A fitted model's guesses for possibly hypothetical materials (not simulated directly).

With ML-r²SCAN, we obtain for Sr8ZnSn3Pd8 [Cmmm] a free-carrier plasma frequency of 2.48 eV.